- intermetallic PaSrAg2Bi4 (P4mm, tetragonal): ML-r²SCAN+rVV10 states at Fermi level with spin-orbit coupling 0.44 per eV per atom